Estimated by a model fitted to DFT

Pnnm NiSb2(110) on P63/mmc Ti(10-11) | ML-estimated r2SCAN+rVV10 | W_sep: 3.52 J/m²
Au(110)/Pt2Si(101) | ML-estimated r2SCAN+rVV10 | W_sep: 2.4 J/m²
V5Si3(100)/Be(0001) | ML-estimated r2SCAN+rVV10 | W_sep: 3.7 J/m²
P63/mmc Ru(0001) on I41/amd TiO2(112) | ML-estimated r2SCAN+rVV10 (remark: this method failed a lab check: work of separation) | W_sep: 1.19 J/m²